Estimates for ideal, clean interfaces

| Formula | Functional | Remark | Result |
|---|---|---|---|
| R3m NiS(02-21) on Pm-3m ScPt(110) | surrogate r²SCAN+rVV10 | - | separation work 2.5 J m-2 |
| Im-3m Mo(111) on Fd-3m Si(100) | surrogate r²SCAN+rVV10 | this method failed a lab check: work of separation | separation work 4.1 J m-2 |
| Sc3InN (111) [Pm-3m]/Ir (111) [Fm-3m] | surrogate r²SCAN+rVV10 | - | separation work 5.1 J m-2 |
| Cmcm YGe(010) on P-3m1 ZrSe2(0001) | surrogate r²SCAN+rVV10 | this method failed a lab check: work of separation | separation work 1.5 J m-2 |
| PdSi (101) [Pnma]/BaS3 (101) [P-421m] | surrogate r²SCAN+rVV10 | this method failed a lab check: work of separation | separation work 1 J m-2 |
| film of CuPd (110) on MoN (0001) | surrogate r²SCAN+rVV10 | this method has passed no lab check, and failed one on pairs that react | ideal work of separation (W_sep) 2.6 J m-2 |
| Gd2BiO2 (001) [I4/mmm]/SrS2 (001) [I4/mcm] | surrogate r²SCAN+rVV10 | this method failed a lab check: work of separation | separation work 3.3 J m-2 |
| PtGeSe (100) [Pca21]/Cs2P3 (111) [Fmmm] | surrogate r²SCAN+rVV10 | - | separation work 0.5 J m-2 |
| NbO (110) [Pm-3m]/Ru (10-10) [P63/mmc] | surrogate r²SCAN+rVV10 | - | separation work 3.1 J m-2 |
| Hf5Te4 (100) [I4/m]/GeSe (001) [Pnma] | surrogate r²SCAN+rVV10 | this method failed a lab check: work of separation | separation work 1.1 J m-2 |
| PtTe2 (0001) [P-3m1]/In2Se3 (10-10) [P61] | surrogate r²SCAN+rVV10 | this method failed a lab check: work of separation | separation work 0.3 J m-2 |
| Th2N2Te (101) [I4/mmm]/KTbS2 (0001) [R-3m] | surrogate r²SCAN+rVV10 | - | separation work 0.9 J m-2 |
| W (110) [Im-3m]/Lu (10-11) [P63/mmc] | surrogate r²SCAN+rVV10 | - | separation work 4 J m-2 |
| YMg (100) [Pm-3m]/Nb2GaC (0001) [P63/mmc] | surrogate r²SCAN+rVV10 | - | separation work 3 J m-2 |
| Pm-3m MgPd(100) on Fm-3m CoSi2(110) | surrogate r²SCAN+rVV10 | - | separation work 3.3 J m-2 |
| K2O (110) [Fm-3m]/LiO (11-20) [P63/mmc] | surrogate r²SCAN+rVV10 | - | separation work 1.4 J m-2 |